Estimates for ideal, clean interfaces

1. rhombohedral Ti5Al2C3(0001) on a cubic HgF2(111) substrate: ML-r²SCAN+rVV10 (remark: this method failed a lab check: work of separation) interface separation energy 5.89 J/m^2
2. I41/amd YSi2(001) on P63/mmc Pt2Si3(0001): ML-r²SCAN+rVV10 interface separation energy 2.48 J/m^2